amorphous Ta66Hf34 oxide was studied in ML-r2SCAN meta-GGA (remark: a learned potential made the glass), where its static relative permittivity equals 18.3.